Machine-learning estimates, not calculations

| compound | method | remark | work of interfacial separation [J m⁻²] |
|---|---|---|---|
| orthorhombic Cr3C2 (001)/PbFCl-type LaSF (101) | estimated r2SCAN+rVV10 | this method failed a lab check: work of separation | 1.71 |
| Im-3m W(100) on C2/m TaSb2(20-1) | estimated r2SCAN+rVV10 | - | 3.11 |